Estimates, from a fitted model

For each compound: ML-estimated refractive index; ML-estimated Debye temperature [K]; ML-estimated linear thermal expansivity [10⁻⁶/K]
FeAgF₃ = 1.66 303 15.7
ClAuC₂N₂ = 1.86 147 26.9
Ba₀.₂₇₉Sr₀.₃₈Ca₀.₃₁Pb₀.₀₃₁F₂ (space group Fm3̄m, #225) = 1.47 347 19.6
Lu3Al4.5Ga0.5O12 (space group Ia-3d) = 1.85 601 7.0
Sb₂PbS₆ = 3.38 204 15.1
Li₃LaSe₃ (space group P2₁/c, #14) = 2.47 290 19.5
KCr(SiO3)2 = 1.75 608 9.5
NH₄ZnCl₃ = 1.62 229 28.3
GdBi2Cl3O3 = 2.19 228 17.5
CoRhO3 = 2.98 448 9.4
K₃LiFeCl₆ = 1.60 237 29.3
K3WO8 (space group I-42m) = 1.64 256 39.9
MgTi₂Ge₂O₇ = 2.26 455 9.4
LaScS₃ = 2.74 330 12.2
SnCu(SiO3)2 = 1.81 476 5.5
Er₂PbCl₈ = 1.88 169 20.7
(NH4)2SiBr6 = 1.73 184 34.6
Ba₃Fe₂Ge₃O₁₂ = 1.83 367 7.6
Ca₂Se₃O₉ = 1.72 312 18.7
SrCl₀.₉₄Br₀.₀₆F = 1.64 303 24.6
NH₄CuF₃ = 1.52 353 23.5
RbBi₅O₈ = 2.33 206 16.5
Sr0.129Ba0.3135Mg0.0165Cd0.541F2 = 1.51 288 18.0